ML-hybrid DFT (HSE06) gives MnGeVO6 in P42nm, no. 102 an electronic permittivity of 6.41.
ML-DD-RSH-CAM with spin-orbit coupling gives ZnV2O6 in Pnn2 an estimated band gap of 4.03 eV.
ML-r2SCAN+rVV10 with HSE06 band edges gives orthorhombic InBr(010) contacted by fcc Au(111) (remark: this method failed a lab check) an electron barrier of 0.99 eV.
ML-DFT (r2SCAN) predicts that the (113) surface of Mg3Au4Zn in P4/mmm has a surface energy of 1.01 J/m2.
ML-r2SCAN+rVV10 gives AuY2C in P-6, no. 174 a formation energy of -0.64 eV/atom.
ML-DFT (r2SCAN) gives Cr3Hf on ZrO2 (remark: a learned potential made the glass) a unrelaxed work of separation of 3.72 J/m².
ML-DFT (r2SCAN) gives VP4O12 in C2/c, no. 15 a mean linear thermal expansion at 300 K of 12.9 ppm/K.
ML-DFT (r2SCAN) gives BaHfSb6Te7O9 in Cc a static dielectric constant of 39.0.
ML-DFT (r2SCAN) predicts that Pb2Pd2TiZr in F-43m, no. 216 has a shear modulus of 43.0 GPa.
ML-r2SCAN+rVV10 with HSE06 band edges gives the trigonal Si3N4(10-10)/perovskite YScO3(100) heterojunction a valence offset (film less substrate) of 2.09 eV.
ML-r2SCAN+rVV10 predicts that amorphous Ta2O5–Al2O3–Nb2O5 (47 mol% Ta2O5, 38 mol% Al2O3, 15 mol% Nb2O5) (remark: a learned potential made the glass) has a Young's modulus of 98 GPa.
ML-r2SCAN+U gives Sr2FeTeO6 in P-1 (remark: without LO-TO splitting) a highest zone-center phonon of 735 cm-1.
ML-DFT (r2SCAN) predicts that In2FeMn(012) in Pmmm, no. 47 has a work function of 4.25 eV.
ML-DFT (r2SCAN) gives PtPd3Al12Zr8 in R-3m, no. 166 a plasma frequency of 2.50 eV.
ML-r2SCAN+rVV10 with HSE06 band edges gives trigonal Pd3P2S8(0001) contacted by fcc Cu(111) (remark: this method failed a lab check) an electron barrier of 0.57 eV.
ML-r2SCAN+rVV10 with HSE06 band edges gives F-43m CdSe(100) on R-3m RbLuO2(0001) a valence offset (film less substrate) of -0.99 eV.
ML-DFT (r2SCAN) gives amorphous SiO2–Ta2O5–SrO (69.7 mol% SiO2, 14.3 mol% Ta2O5, 16 mol% SrO) (remark: a learned potential made the glass) a formation energy of -3.00 eV/atom.
ML-r2SCAN+U gives Mo2YBa3O9 in C2/m, no. 12 (remark: without LO-TO splitting) a highest zone-center phonon of 807 cm-1.
ML-r2SCANh gives Nd16C2O23 in P1 a formation energy of -3.37 eV/atom.
ML-DFT (r2SCAN) predicts that a pair of B_Nb and Nb_B antisite defects in NbTaBC in Cmcm, no. 63 (charge: 0) has an energy to exchange two nearby atoms of 9.48 eV.
ML-r2SCAN+rVV10 gives amorphous La2O3–Nb2O5–K2O (65 mol% La2O3, 23 mol% Nb2O5, 12 mol% K2O) (remark: a learned potential made the glass) a density of 5.66 g/cm³.
ML-DFT (r2SCAN) predicts that SnCu2La in Fm-3m, no. 225 has a plasma frequency of 5.35 eV.
ML-r2SCAN+rVV10 gives amorphous Nb2O5–HfO2 (58.7 mol% Nb2O5, 41.3 mol% HfO2) (remark: a learned potential made the glass) a formation energy of -3.05 eV/atom.
ML-DFT (r2SCAN) gives amorphous N83Ti17 oxide (remark: a learned potential made the glass) a static dielectric constant of 9.4.